Estimates for ideal, clean interfaces

Rh(110) (Fm-3m)/LaRh2(110) (Fd-3m) stack by estimated r2SCAN+rVV10 => ideal work of separation 4.7 J/m2
Sr(111) on Sn-terminated Zr2SnC(0001) by estimated r2SCAN+rVV10 (remark: this method has passed no lab check, and failed one on pairs that react) => ideal work of separation 2.1 J/m2
SrMg(100) (Pm-3m)/ErMg(110) (Pm-3m) stack by estimated r2SCAN+rVV10 => ideal work of separation 1.5 J/m2
YIr2(111) (Fd-3m)/Ni2B(110) (I4/mcm) stack by estimated r2SCAN+rVV10 => ideal work of separation 3.9 J/m2
Sr2TiO4(001) (I4/mmm)/AgScSe2(10-10) (P-3m1) stack by estimated r2SCAN+rVV10 => ideal work of separation 0.4 J/m2
Pbcn V2C(111) on P212121 Rb2S5(001) by estimated r2SCAN+rVV10 (remark: this method failed a lab check: work of separation) => ideal work of separation 3.8 J/m2
Re(0001) on WSi2(001) by estimated r2SCAN+rVV10 (remark: this method has passed no lab check, and failed one on pairs that react) => ideal work of separation 4.7 J/m2
Fm-3m KF(100) on P-3m1 HfS2(0001) by estimated r2SCAN+rVV10 => ideal work of separation 0.2 J/m2
TiN(001) on ZrSiO4(101) by estimated r2SCAN+rVV10 (remark: this method failed a lab check: a work of adhesion's change between two substrates) => ideal work of separation 1.3 J/m2
MgAu(110) (Pm-3m)/CdF2(110) (Fm-3m) stack by estimated r2SCAN+rVV10 (remark: this method failed a lab check: work of separation) => ideal work of separation 1.5 J/m2
Pm-3m Ba3SnO(110) on F-43m AlAs(110) by estimated r2SCAN+rVV10 (remark: this method failed a lab check: work of separation) => ideal work of separation 0.9 J/m2
TaP(103) (I41md)/ZnO(10-10) (P63mc) stack by estimated r2SCAN+rVV10 (remark: this method failed a lab check: work of separation) => ideal work of separation 1.5 J/m2
Ti5Se4(110) (I4/m)/Ta2AlC(0001) (P63/mmc) stack by estimated r2SCAN+rVV10 => ideal work of separation 2.4 J/m2
Au(111) (Fm-3m)/ThO2(111) (Fm-3m) stack by estimated r2SCAN+rVV10 (remark: this method failed a lab check: work of separation) => ideal work of separation 0.9 J/m2
Cmcm TiSi2(010) on Pm-3m TbHg(111) by estimated r2SCAN+rVV10 => ideal work of separation 2.8 J/m2
Mo(110) on BaO(001) by estimated r2SCAN+rVV10 (remark: this method failed a lab check: a work of adhesion's change between two substrates) => ideal work of separation 1.4 J/m2